# Values estimated by a neural network for real and hypothetical materials (not simulated directly)

We ran ML-DFT (r2SCAN) on a neutral Zn vacancy in Ra2ZnO3 (space group C2/c, monoclinic) (in the zinc-rich limit) and found that its E_form is 4.83 eV.
We ran ML-DFT (r2SCAN) on a neutral Au vacancy in AuCu (space group R-3m, rhombohedral) (in the gold-rich limit) and found that its E_form is 0.79 eV.